| Compound | Space group | Functional | CIELAB lightness |
|---|---|---|---|
| CaPd<sub>2</sub>Au<sub>9</sub> | P4/mmm | ML-r2SCAN | 79 |
| Ba2MgZn2Cu4Pd5 | P4/mmm | ML-r2SCAN | 79 |
| Ta<sub>2</sub>Ti<sub>8</sub>OsRu | Imma | ML-r2SCAN | 80 |
| Au2Sb | Cmcm | ML-r2SCAN | 89 |